Output of a DFT surrogate for materials that may not exist (not first-principles results)

crystal & space group & theory & remark & result \\
\hline
Mg1 Sn1 Tm1 & #139 & ML-r2SCAN+rVV10 & 4f levels left out & estimated VBM–CBM gap 0.00 eV \\
Pt (111) deposited on NbN (001) & - & ML-r2SCAN+rVV10 & this method failed a lab check & W$_{sep}$ 3.39 J/m^2 \\
Cl4 In2 Sr1 & #12 & ML-r2SCAN+rVV10 & - & m$_h$ 1.56 m0 \\
Mg1 Sc1 Se4 Y1 & #74 & ML-r2SCAN+rVV10 & without LO-TO splitting & ω$_{max}$(Γ) 291 cm^-1 \\